Neural-network predictions for possibly hypothetical materials:

| compound | space group | method | reflectivity for light of wavelength 450 nm [%] |
|---|---|---|---|
| Sn3Se3O | Cmcm | ML-r2SCAN+rVV10 | 44.6 |
| Sb3InS2 | C2/c | ML-r2SCAN+rVV10 | 51.5 |
| Ir2SnV2Ti2Ta | F-43m, #216 | ML-r²SCAN | 56.6 |
| ordered CaCu2Si1.5Sn0.5 | P4mm, #99 | ML-r²SCAN | 41.8 |